Source of all values: a machine-learned model estimating the named method's output, not calculations or measurements. Some random noise has been added.

In this work, the binding energy (energy released when two neutral defects form a neutral pair) for the Co_i defect with substitutional As on the P site as its nearest neighbour in InP at the ML-estimated HSE06 level is about -0.06 eV.
The ML-estimated HSE06 complex binding energy (sum of the two neutral formation energies minus that of the neutral pair) for substitutional Fe on the W site adjacent to C on the S sublattice in bulk 2H-WS2 is 1.0 eV.
ML-estimated HSE06 predicts the pairwise binding energy for the nearest-neighbour pair of C at a site normally held by W and one Cr atom adsorbed on the sheet in monolayer WS2 (remark: all defects neutral) to be about 5.7 eV.
ML-estimated HSE06 | the nearest-neighbour configuration of B at an interstitial site and one Y atom in place of a host Zn atom in zinc-blende ZnTe | pair stabilization energy (energy saved by combining two neutral defects into a neutral complex) | 1.36 eV
For wurtzite AlN with one Sb atom in place of a host N atom sitting right next to a single Cd atom replacing Al, the pair binding strength (energy by which the neutral pair lies below its separate neutral constituents) at the ML-estimated HSE06 level of theory is 1.5 eV.
The ML-estimated HSE06 number for the neutral complex binding energy of Co at an interstitial site adjacent to the Mn_N substitutional defect in Si2N2O (Cmc21) is 4.4 eV.
We consider rutile TiO2 with one Sb atom in place of a host O atom sitting right next to a single Mo interstitial, for which the ML-estimated HSE06 neutral-state binding energy is 1.32 eV.
In the case of one Li atom in an interstitial position immediately neighbouring one N atom in place of a host P atom in GaP (F-43m), the binding energy (cost of moving the two defects far apart, all species neutral) from ML-estimated HSE06 is about 0.5 eV.
Applied to the In monovacancy and S occupying one As site on neighbouring sites in In0.5Ga0.5As, with In and Ga in alternate (001) planes (the real alloy is mostly random), ML-estimated HSE06 gives the association energy (energy released on pairing, with all species neutral) as about 1.2 eV.
Using ML-estimated HSE06, we find that the pair binding energy (neutral charge states, negative if unbound) for Sr substituting for Te paired with the Fe_Te substitutional defect at nearest-neighbour distance in monolayer MoTe2 is about 1.5 eV.
Note that the ML-estimated HSE06 complex binding energy (sum of the two neutral formation energies minus that of the neutral pair) for interstitial Li adjacent to one As atom in place of a host La atom in La2O3 (P-3m1) is 1.6 eV.
For a complex of an extra Mn atom on the monolayer and a single Co adatom at nearest-neighbour separation in monolayer MoTe2, ML-estimated HSE06 gives the pair stabilization energy (energy saved by combining two neutral defects into a neutral complex) as about 0.7 eV.
Within ML-estimated HSE06, the neutral complex binding energy for the Mo-on-Zn substitution and the Pd_i defect on neighbouring sites in ZnSe (F-43m) comes to about 1.3 eV.
Density functional theory with ML-estimated HSE06 puts the complex binding energy (sum of the two neutral formation energies minus that of the neutral pair) for the nearest-neighbour configuration of substitutional Mg on the Al site and substitutional C on the O site in θ-Al2O3 at 0.3 eV.
At the ML-estimated HSE06 level, the neutral-state binding energy for wurtzite AlN containing an extra Li atom between lattice sites and a single H atom replacing N as nearest neighbours is 2.83 eV.
The ML-estimated HSE06 prediction for the defect-defect binding energy of a single Ca atom replacing In and the Zn vacancy in adjacent positions in the InGaZnO4 (P2/m) lattice (remark: all defects neutral) is 0.1 eV.
Applied to the first-neighbour pair formed by S at an interstitial site and an extra Li atom between lattice sites in Hf0.5Zr0.5O2 in hafnia's polar orthorhombic form, with Hf and Zr in alternate (001) planes, ML-estimated HSE06 gives the complex binding energy (sum of the two neutral formation energies minus that of the neutral pair) as about 2.89 eV.
ML-estimated HSE06 puts the binding energy (cost of moving the two defects far apart, all species neutral) for the Te vacancy directly beside the Re-on-Te substitution in monolayer MoTe2 at 0.4 eV.
